{"formula": "LiCuAl", "sg": "P-62m", "xc": "ML-r2SCAN", "resistivity–mean free path product (ρλ) [×10⁻¹⁶ Ω m²]": 11.0}
{"formula": "CaNi5Ge3", "sg": "#63", "xc": "ML-r2SCAN", "resistivity–mean free path product (ρλ) [×10⁻¹⁶ Ω m²]": 19.2}
{"formula": "Ag3Zn2Sn7", "sg": "Cmmm", "xc": "ML-r2SCAN", "resistivity–mean free path product (ρλ) [×10⁻¹⁶ Ω m²]": 13.4}
{"formula": "SrRuPt", "sg": "#12", "xc": "ML-r2SCAN", "resistivity–mean free path product (ρλ) [×10⁻¹⁶ Ω m²]": 16.7}